{"compound": "Zn3Ta on amorphous ZrO2", "method": "ML-DFT-r2SCAN", "remark": "a learned potential made the glass", "work of adhesion Wad for rigid separation [J/m2]": 1.19}
{"compound": "HfSiO₄/ReTi interface", "method": "ML-DFT-r2SCAN", "remark": "a learned potential made the glass", "work of adhesion Wad for rigid separation [J/m2]": 2.62}
{"compound": "cesium copper chloride (CsCuCl₃)", "space_group": "C222₁", "system": "(011) facet, from the bulk band edges", "method": "ML-r2SCAN+rVV10", "E_vac − E_VBM [eV]": 6.53}
{"compound": "a-Al₀.₆₂Sr₀.₃₅Si₀.₀₃O₁.₃₄", "method": "ML-r2SCAN with HSE06's shift", "remark": "a learned potential made the glass; this method failed a lab check", "estimated E_Tauc [eV]": 5.24}
{"compound": "scandium vanadium oxide (ScVO₄)", "space_group": "I4₁/a", "system": "antisite vanadium on the Sc sublattice", "method": "ML-DFT-HSE06", "remark": "further charges may be stable", "(+1/0) CTL above the VBM [eV]": 1.82}
{"compound": "potassium bismuth magnesium oxide (K₃BiMg₂O₆)", "space_group": "C2/m", "method": "ML-DFT-r2SCAN", "static εr": 9.7}
{"compound": "YNi2Zn10", "space_group": "Cmcm", "system": "Ni and Y on each other's sites, charge: 0", "method": "ML-DFT-r2SCAN", "formation energy of a pair of neighbouring anti-site defects [eV]": 2.41}
{"compound": "a-SiCaAlOxNy (Si:Ca:Al = 57:37:6, O:N = 70:30)", "method": "ML-DFT-r2SCAN", "remark": "a learned potential made the glass", "dielectric constant κ (static)": 9.5}
{"compound": "intermetallic Y₄ZnGa₇", "space_group": "P4̄2m", "method": "ML-DFT-r2SCAN", "E_f [eV atom⁻¹]": -0.65}
{"compound": "BaAuSeBr", "space_group": "Cmme", "system": "(201) facet, from the bulk band edges", "method": "ML-DFT-r2SCAN", "E_vac − E_VBM [eV]": 4.85}
{"compound": "intermetallic ScPtZn", "space_group": "Cmcm", "method": "ML-DFT-r2SCAN", "resistivity ρ at 300 K [μΩ cm]": 16.0}
{"compound": "magnesium vanadium arsenide (Mg₂V₂As₃)", "space_group": "C2/m", "system": "neutral Mg-site vacancy, Mg-rich limit", "method": "ML-DFT-r2SCAN", "ΔEf [eV]": 1.51}
{"compound": "Sr₃(PO₄)₂", "space_group": "R3̄m", "system": "F dopant on an O site", "method": "ML-r2SCAN with HSE06 band edges", "remark": "further charges may be stable", "(+1/0) CTL above the VBM [eV]": 4.91}
{"compound": "P6₃/mmc MnBi (101̄0) contact to F4̄3m ZrAgBi (110)", "method": "ML-r2SCAN+rVV10 with HSE06 band edges", "remark": "this method failed a lab check", "electron barrier height [eV]": 0.25}
{"compound": "intermetallic Fe₄Cu₈Rh₃", "space_group": "I4/m", "system": "(110) facet", "method": "ML-DFT-r2SCAN", "specific surface energy [J/m2]": 2.04}
{"compound": "Rh (100)–1L WSSe (S side down) interface", "method": "ML-r2SCAN+rVV10 with HSE06 band edges", "remark": "this method failed a lab check", "electron barrier height [eV]": 0.80}
{"compound": "YOs12B6", "space_group": "R-3m", "method": "ML-DFT-r2SCAN", "mean linear CTE at room temperature [ppm/°C]": 5.7}
{"compound": "intermetallic Ac₂Pd₅Au", "space_group": "P4/mmm", "method": "ML-DFT-r2SCAN", "resistivity ρ at 300 K [μΩ cm]": 10.5}
{"compound": "amorphous SiO2/HfO2 with an oxide layer of 75% Ca and 25% Pm", "method": "ML-DFT-r2SCAN", "remark": "a learned potential made the glass; this method failed a lab check; the HfO2 is largely crystalline", "change in threshold voltage [V]": -0.805}
{"compound": "thallium niobium oxide (TlNbO₃)", "space_group": "Pnma", "system": "Tl_Nb + Nb_Tl antisite pair, charge: 0", "method": "ML-r2SCAN+U", "formation energy of a pair of neighbouring anti-site defects [eV]": 2.82}
{"compound": "CaMn₇Nb₇ZnAs₁₆", "space_group": "P1", "method": "ML-DFT-r2SCAN", "estimated electronic band gap [eV]": 0.00}
{"compound": "β-(Al₀.₇₅Ga₀.₂₅)₂O₃/β-(Al₀.₃₇₅Ga₀.₆₂₅)₂O₃ interface on a (001) β-Al₀.₂₅Ga₁.₇₅O₃ substrate", "method": "an ML model of a dielectric-dependent hybrid with spin–orbit coupling", "remark": "this method failed a lab check", "conduction band discontinuity ΔEc (positive if higher in β-Al₀.₇₅Ga₁.₂₅O₃) [eV]": -0.66}
{"compound": "W₀.₅Hf₀.₂₇Ti₀.₂₃ metallic glass", "method": "ML-DFT-r2SCAN", "remark": "a learned potential made the glass", "ρ [g/cm^3]": 14.08}
{"compound": "intermetallic Tc₅BeZn₂", "space_group": "I4/mcm", "system": "(211) facet", "method": "ML-DFT-r2SCAN", "work function [eV]": 4.55}